Surrogate-model predictions

According to estimated r²SCAN+rVV10, CoAsS (010) [Pca2_1] with a Sr3GaN3 (0001) [P6_3/m] overlayer has a work of separation of 0.79 J/m².

According to estimated r²SCAN+rVV10, Nb3Au (110) [Pm-3n] with a Mo (100) [Im-3m] overlayer has a work of separation of 4.84 J/m².

At the estimated r²SCAN+rVV10 level, Te2SO7 (010) [Pmn2_1] with a CaCd2Sb2 (10-11) [P-3m1] overlayer shows a work of separation of 0.36 J/m².

According to estimated r²SCAN+rVV10, MoN (10-10) [P6_3mc] with a SrTl (100) [Pm-3m] overlayer has a work of separation of 2.04 J/m².

According to estimated r²SCAN+rVV10, F-43m AlSb(111)A on Pnma SnS(100) has a work of separation of 0.48 J/m².

According to estimated r²SCAN+rVV10, CaI2 (0001) [P-3m1] with a Ca (100) [Fm-3m] overlayer (remark: this method failed a lab check: work of separation) has a work of separation of 0.18 J/m².

At the estimated r²SCAN+rVV10 level, Pm-3m SrTl(110) on Im-3m Fe(110) shows a work of separation of 2.39 J/m².

According to estimated r²SCAN+rVV10, CdTe (110) [F-43m] with an AcH2 (110) [Fm-3m] overlayer (remark: this method failed a lab check: work of separation) has a work of separation of 1.01 J/m².

According to estimated r²SCAN+rVV10, LaOF (100) [P4/nmm] with a Tm2O3 (110) [Ia-3] overlayer has a work of separation of 1.45 J/m².

According to estimated r²SCAN+rVV10, HfSi2 (010) [Cmcm] with a NbN (10-10) [P-6m2] overlayer has a work of separation of 3.08 J/m².

According to estimated r²SCAN+rVV10, ZnAl2Se4 (100) [I-4] with a Zr2Si (101) [I4/mcm] overlayer (remark: this method failed a lab check: work of separation) has a work of separation of 1.43 J/m².

According to estimated r²SCAN+rVV10, RuO2 (100) [P4_2/mnm] with a Zr2Ni (211) [I4/mcm] overlayer has a work of separation of 6.26 J/m².

At the estimated r²SCAN+rVV10 level, AlF3 (10-14) [R-3c] with a MgCu2 (100) [Fd-3m] overlayer (remark: this method failed a lab check: work of separation) shows a work of separation of 0.82 J/m².

According to estimated r²SCAN+rVV10, YSF (0001) [P6_3/mmc] with a Nb (111) [Im-3m] overlayer (remark: this method failed a lab check: work of separation) has a work of separation of 1.3 J/m².

According to estimated r²SCAN+rVV10, Nb2GaC (0001) [P6_3/mmc] with a LaB6 (111) [Pm-3m] overlayer has a work of separation of 3.34 J/m².

At the estimated r²SCAN+rVV10 level, LaCuO2 (01-12) [R-3m] with a Ta (110) [Im-3m] overlayer (remark: this method failed a lab check: work of separation) shows a work of separation of 2.6 J/m².